formula	theory	remark	static dielectric constant
amorphous AlO0.586N0.61	ML-r2SCAN	a learned potential made the glass	9.5
amorphous Hf0.53Al0.47O1.115N0.434	ML-r2SCAN	a learned potential made the glass	16.3
amorphous (GeO2)0.88(SiO2)0.12	ML-r2SCAN	a learned potential made the glass	5.35
amorphous Hf0.57Na0.43O1.071N0.189	ML-r2SCAN	a learned potential made the glass	14.8
amorphous Si29Sn26Ga26Zn19 oxide	ML-r2SCAN	a learned potential made the glass	9.9
amorphous As14Sb25Te3Se58	ML-r2SCAN	a learned potential made the glass	22.1
amorphous Si0.63Ge0.29Ti0.08O1.195N0.537	ML-r2SCAN	a learned potential made the glass	6.68
amorphous Ir55Ca45 oxide	ML-r2SCAN	a learned potential made the glass	13.8
amorphous 48.1HfO2·35.3ZnO·7Al2O3·9.6SiO2	ML-r2SCAN	a learned potential made the glass	14.6
amorphous Nb41C44N15 at 1.921 g/cm³	ML-r2SCAN	a learned potential made the glass	16.6
amorphous Al85Si15 oxynitride with 27% N	ML-r2SCAN	a learned potential made the glass	8.7
amorphous 82.4HfO2·5.5Al2O3·4.4P2O5·7.7ZnO	ML-r2SCAN	a learned potential made the glass	16.1
amorphous Pb50In40Sn10 oxide	ML-r2SCAN	a learned potential made the glass	18.1
amorphous 68.4Al2O3·24.6HfO2·7Nb2O5	ML-r2SCAN	a learned potential made the glass	11.3
amorphous Ge34Sb20Se46	ML-r2SCAN	a learned potential made the glass	23.0
amorphous 27.6Ta2O5·52.4SiO2·10.3La2O3·9.7HfO2	ML-r2SCAN	a learned potential made the glass	12.0
amorphous B78Ba10Al7Zr5 oxide	ML-r2SCAN	a learned potential made the glass	5.87
amorphous 29.3Al2O3·25Nb2O5·18.1Ta2O5·27.6TeO2	ML-r2SCAN	a learned potential made the glass	15.0
amorphous As41Te10S49	ML-r2SCAN	a learned potential made the glass	11.1
amorphous Zr15Ge56Sb15Te14	ML-r2SCAN	a learned potential made the glass	26.8
amorphous Ge6P62S32	ML-r2SCAN	a learned potential made the glass	8.2
amorphous Si0.67Ba0.21Mg0.12O0.998N0.448	ML-r2SCAN	a learned potential made the glass	9.0
amorphous Ge20As28Se52	ML-r2SCAN	a learned potential made the glass	10.4
amorphous 69.4TeO2·26.9GeO2·3.6Lu2O3	ML-r2SCAN	a learned potential made the glass	15.9
amorphous 69.5TiO2·23.5PbO·7Ta2O5	ML-r2SCAN	a learned potential made the glass	28.9
amorphous Si0.65Al0.19B0.16O0.498N0.885	ML-r2SCAN	a learned potential made the glass	7.24
amorphous P0.75Zr0.25O1.043N0.888	ML-r2SCAN	a learned potential made the glass	10.0
amorphous Ni54Nb32Ti14 oxide	ML-r2SCAN	a learned potential made the glass	19.4
amorphous 67.8Al2O3·30.5HfO2·1.7Ta2O5	ML-r2SCAN	a learned potential made the glass	10.7
amorphous 55.9ZrO2·14.9Sc2O3·19.9TiO2·9.3Ta2O5	ML-r2SCAN	a learned potential made the glass	23.2
amorphous 91.9SiO2·8.1Al2O3	ML-r2SCAN	a learned potential made the glass	4.12
amorphous Y5As80Te15	ML-r2SCAN	a learned potential made the glass	19.7